{"formula": "intermetallic IrPdZnGa", "sg": "P4mm, #99", "case": "neutral vacancy on the Zn sublattice, in the zinc-rich limit", "xc": "ML-r2SCAN meta-GGA", "formation energy [eV]": 0.9}
{"formula": "NbO2Cl", "sg": "P4/n, #85", "case": "(0 0 1) surface plane, from the bulk band edges", "xc": "ML-HSE06 hybrid DFT", "ionization potential [eV]": 9.0}
{"formula": "amorphous Si0.54Y0.46O0.922N0.565", "xc": "ML-HSE06 hybrid DFT", "remark": "a learned potential made the glass", "predicted gap with tail states [eV]": 4.3}
{"formula": "FrHSe2O7", "sg": "P-1, #2", "xc": "ML-r2SCAN+rVV10", "formation energy [eV/atom]": -1.0}
{"formula": "Nb3V3Ni4O20", "sg": "P31c", "xc": "ML-r2SCAN+U", "hole mass [m_e]": 9}
{"formula": "Mg3ZnSe4", "sg": "P-43m", "case": "Al on Zn's site", "xc": "ML-r2SCAN+rVV10 with HSE06 band edges", "remark": "further charges may be stable", "transition level above valence band (+1/0) [eV]": 3.2}
{"formula": "intermetallic ScZrAl4", "sg": "P4/mmm, #123", "case": "neutral vacancy on the Zr sublattice, in the zirconium-rich limit", "xc": "ML-r2SCAN meta-GGA", "formation energy [eV]": 2.6}
{"formula": "Ta2AsBa6", "sg": "P4_2/mnm, #136", "xc": "ML-r2SCAN+U", "remark": "without LO-TO splitting", "highest zone-center phonon [cm-1]": 184}
{"formula": "Ca2IrSi2 (calcium iridium silicide)", "sg": "C2/m, #12", "xc": "ML-r2SCAN meta-GGA", "shear modulus [GPa]": 50}
{"formula": "film of crystalline RuTlN2 on a-ZrO2", "xc": "ML-r2SCAN meta-GGA", "remark": "a learned potential made the glass", "unrelaxed work of separation [J/m²]": 1.3}
{"formula": "Mg2Co5B4 (magnesium cobalt boride)", "sg": "Fmmm, #69", "case": "neutral vacancy on the Co sublattice, in the cobalt-rich limit", "xc": "ML-r2SCAN meta-GGA", "formation energy [eV]": 1.9}
{"formula": "In0.25Ga0.75As/ZnS0.3125Se0.4375Te0.25 heterojunction (substrate: GaAs(110))", "xc": "ML-HSE06 + spin-orbit coupling", "remark": "this method failed a lab check", "electron barrier from the first layer into the second [eV]": 0.3}
{"formula": "Ca0.5Pb0.5HfO3/Ba0.5Pb0.5TiO3 heterojunction (substrate: BaSnO3(001))", "xc": "an ML model of a dielectric-dependent hybrid + spin-orbit coupling", "remark": "this method failed a lab check", "hole barrier from the first layer into the second [eV]": 0.2}
{"formula": "crystalline PdRu on amorphous HfO2", "xc": "ML-r2SCAN meta-GGA", "remark": "a learned potential made the glass; this method failed a lab check", "effective work function [eV]": 4.8}
{"formula": "LiGaSi2 (lithium gallium silicide)", "sg": "Imm2, #44", "xc": "ML-r2SCAN meta-GGA", "predicted band gap [eV]": 0.3}
{"formula": "In0.875Ga0.125As/In0.3125Al0.125Ga0.5625As0.25Sb0.75 on InP(001)", "xc": "ML-HSE06 + spin-orbit coupling", "remark": "this method failed a lab check", "electron barrier from the first layer into the second [eV]": 0.8}